Machine-learning estimates, not calculations

ML-predicted HSE06 gives Ge on Si's site next to W on Si's site in silicon (remark: shallow levels aren't counted) a ε(+1/0) above the valence band maximum of 0.97 eV. ML-estimated HSE06 predicts that K substituting for Al paired with N substituting for O in alpha-Al2O3 (remark: shallow levels aren't counted) has a +3/+2 level relative to the VBM of 0.78 eV. ML-HSE06 gives a single La atom replacing Hf and Co at an interstitial site on neighbouring sites in monoclinic HfO2 [P21/c] (remark: shallow levels aren't counted) a position of the 0/-1 level above the VBM of 4.29 eV. ML-predicted HSE06 predicts that the nearest-neighbour configuration of interstitial F and the Zn-on-Si substitution in alpha-quartz SiO2 [P3221] (remark: shallow levels aren't counted) has a 0/-1 ionization level above the VBM of 1.38 eV. surrogate HSE06 gives the Y_Al-Al_i pair in wurtzite AlN [P63mc] (remark: shallow levels aren't counted) an energy of the +1/0 transition above the valence band top of 4.95 eV. ML-estimated HSE06 predicts that Sc at a site normally held by Ga directly beside C substituting for O in β-Ga2O3 (remark: shallow levels aren't counted) has a location of ε(+4/+3) above the valence band edge of 2.07 eV. surrogate HSE06 predicts that substitutional N on the C sublattice paired with Zr replacing a C atom in 4H-SiC [P63mc] (remark: shallow levels aren't counted) has a ε(+3/+2) − E_V of 0.42 eV.